Surrogate-model predictions

Task: estimate the ML-predicted r²SCAN+rVV10 result for P42/mnm IrO2(110) on Fm-3m PbSe(100) (remark: this method failed a lab check: work of separation).
Answer: work of separation (WoS) 1.5 J/m²

Q: What does ML-predicted r²SCAN+rVV10 give for the Ti₃Al (202̄1)/Ni (111) interface?
A: The work of separation (WoS) is 5 J/m².

Task: estimate the ML-predicted r²SCAN+rVV10 result for the LaNi₂ (100)/NdBO₃ (101) interface (remark: this method failed a lab check: work of separation).
Answer: work of separation (WoS) 1.5 J/m²

Task: estimate the ML-predicted r²SCAN+rVV10 result for the AuSn (101̄0)/LaCuOSe (100) interface (remark: this method failed a lab check: work of separation).
Answer: work of separation (WoS) 0.8 J/m²

Q: What does ML-predicted r²SCAN+rVV10 give for Fdd2 Y3Ge5(011) on Pm-3m ThRh3(100)?
A: The work of separation (WoS) is 4.6 J/m².

Q: What does ML-predicted r²SCAN+rVV10 give for the Sr (111)/Ta₂C (0001) interface (remark: this method has passed no lab check, and failed one on pairs that react)?
A: The interfacial cleavage energy is 2 J/m².

Q: What does ML-predicted r²SCAN+rVV10 give for Cmcm ScSi(001) on Fd-3m PrPt2(111)?
A: The work of separation (WoS) is 2.8 J/m².

Task: estimate the ML-predicted r²SCAN+rVV10 result for the BaNb₄O₆ (001)/SnTe (100) interface (remark: this method failed a lab check: work of separation).
Answer: work of separation (WoS) 0.8 J/m²

Q: What does ML-predicted r²SCAN+rVV10 give for RuAl(110) on Sr-ended SrZrO3(010) (orthorhombic perovskite structure) (remark: this method failed a lab check: a work of adhesion's change between two substrates)?
A: The interfacial cleavage energy is 1 J/m².

Q: What does ML-predicted r²SCAN+rVV10 give for the BaNb₄O₆ (001)/Zr₂Si (001) interface?
A: The work of separation (WoS) is 2.9 J/m².

Task: estimate the ML-predicted r²SCAN+rVV10 result for P63mc CuI(10-10) on Cmce KO(111).
Answer: work of separation (WoS) 0.3 J/m²

Q: What does ML-predicted r²SCAN+rVV10 give for Al(001) on ReO3(110) (rhenium trioxide structure) (remark: this method has passed no lab check, and failed one on pairs that react)?
A: The interfacial cleavage energy is 1.6 J/m².